# Surrogate-model predictions for real and hypothetical materials

Crystal; Space group; Case; Functional; Remark; Donor level (+1/0) above E_v [eV]
Y2Si2O7; C2/m, No. 12; substitutional As on the Si site; ML-r²SCAN; further charges may be stable; 3.8
Zn2SnO4; P4_122, No. 91; H interstitial; ML-HSE; further charges may be stable; 3.3